A fitted model's guesses for materials that may not exist (not first-principles results).

According to ML-r2SCAN+rVV10, Sr3Ce2Y6ScO12 (space group I4/mmm) has a bare conduction-electron plasma energy E_p of 2.70 eV.
According to ML-r2SCAN, GeAg5Zn4 (space group #8) has a bare conduction-electron plasma energy E_p of 6.26 eV.
At the ML-r2SCAN level, Cu6BeAl (space group Fm-3m) shows a bare conduction-electron plasma energy E_p of 8.29 eV.
According to ML-r2SCAN, Nb5Ti6Ga (space group #65) has a bare conduction-electron plasma energy E_p of 2.98 eV.
At the ML-r2SCAN level, Ca5Co2 (space group #194) shows a bare conduction-electron plasma energy E_p of 1.70 eV.
At the ML-r2SCAN level, NdMn (space group #221) shows a bare conduction-electron plasma energy E_p of 3.50 eV.
At the ML-r2SCAN level, Tb2Pr4Ga24Ag12GePd2 (space group P4/nbm) shows a bare conduction-electron plasma energy E_p of 3.99 eV.
At the ML-r2SCAN level, Ba3Ir2Bi4 (space group #12) shows a bare conduction-electron plasma energy E_p of 2.14 eV.